Learned estimates of DFT results for possibly hypothetical materials (not calculations).

| Compound | Space group | Theory | E_form [eV per atom] |
|---|---|---|---|
| Ca2TeO5 | No. 14 | ML-r2SCAN meta-GGA | -2.34 |
| K4CuAs2S8 | P-1 | ML-r2SCAN+rVV10 | -0.80 |